Approximate values: calculated results with some random noise added.

Density functional theory with approximate r2SCAN puts the activation energy of diffusion for Ta-vacancy-assisted migration of Ta-site Nb in bcc Ta at 3.9 eV.
In the approximate r2SCAN description of Al-vacancy-assisted migration of Al-site Cr in fcc Al (remark: The lowest form has the vacancy as far from the guest as the definition allows, so they may repel, and be kept together only by the definition), the activation energy of diffusion is about 2.39 eV.
For Ir-vacancy-assisted migration of Ir-site Sn in fcc Ir, we find the approximate r2SCAN activation energy of diffusion to be 4.23 eV.
Checked the approximate r2SCAN activation energy of diffusion for Ir-vacancy-assisted migration of Ir-site vanadium in fcc Ir and got 3.74 eV.
Note on Ni-vacancy-assisted migration of Ni-site Co in fcc Ni: activation energy of diffusion with approximate r2SCAN is 3.2 eV.
Note that the approximate r2SCAN activation energy of diffusion for Ta-vacancy-assisted migration of Ta-site Re in bcc Ta is about 4.90 eV.
Property: activation energy of diffusion; system: Pt-vacancy-assisted migration of Pt-site Ni in fcc Pt; approximate r2SCAN value: 1.8 eV.
Here the activation energy of diffusion for Ni-vacancy-assisted migration of Ni-site Mn in fcc Ni is given by approximate r2SCAN as 2.87 eV.
With approximate r2SCAN, the activation energy of diffusion for Ag-vacancy-assisted migration of Ag-site Zr in fcc Ag is about 1.42 eV.
Method: approximate r2SCAN; property: activation energy of diffusion; structure: Ta-vacancy-assisted migration of Ta-site Zn in bcc Ta; value: 3.1 eV.
Based on approximate r2SCAN, the activation energy of diffusion for Ir-vacancy-assisted migration of Ir-site Au in fcc Ir is estimated at 3.80 eV.
The activation energy of diffusion obtained with approximate r2SCAN for Ru-vacancy-assisted migration of Ru-site Mo in hcp Ru is about 5.0 eV.
